1. Y2Zn6Pt3 (space group P-62m, #189): ML-r2SCAN interband imaginary permittivity ε″ at 3 eV 9.4
2. Ca2Cu2Au (space group C2/m, #12): ML-r2SCAN interband imaginary permittivity ε″ at 3 eV 6.12
3. Sr8AuN4 (space group R-3m): ML-r2SCAN+rVV10 interband imaginary permittivity ε″ at 3 eV 5.86
4. Tm6Mn23 (space group Fm-3m, #225): ML-r2SCAN interband imaginary permittivity ε″ at 3 eV 14.8
5. Pt2ZrZn (space group P63/mmc): ML-r2SCAN interband imaginary permittivity ε″ at 3 eV 15.8
6. InWN2 (space group Pnma): ML-r2SCAN interband imaginary permittivity ε″ at 3 eV 11.7
7. Au5Zn4Ga (space group P4/mmm, #123): ML-r2SCAN interband imaginary permittivity ε″ at 3 eV 7.77
8. V2In2Ir2Pd15Au3 (space group P3m1, #156): ML-r2SCAN interband imaginary permittivity ε″ at 3 eV 12.6
9. Ta3W4Mo (space group P4/mmm): ML-r2SCAN interband imaginary permittivity ε″ at 3 eV 18.8
10. Rh2Zn (space group P-3m1, #164): ML-r2SCAN interband imaginary permittivity ε″ at 3 eV 13.4
11. CrFeGaB2 (space group Amm2, #38): ML-r2SCAN interband imaginary permittivity ε″ at 3 eV 16.5
12. Ni3Ag2 (space group Cmcm, #63): ML-r2SCAN interband imaginary permittivity ε″ at 3 eV 8.4
13. MnCuZn2 (space group Cmcm): ML-r2SCAN interband imaginary permittivity ε″ at 3 eV 11.7
14. Ca4TiAg3 (space group P4/mmm, #123): ML-r2SCAN interband imaginary permittivity ε″ at 3 eV 4.39
15. LaWC2 (space group Pnma, #62): ML-r2SCAN interband imaginary permittivity ε″ at 3 eV 12.2
16. V4Rh5Au (space group I4/mmm, #139): ML-r2SCAN interband imaginary permittivity ε″ at 3 eV 24.4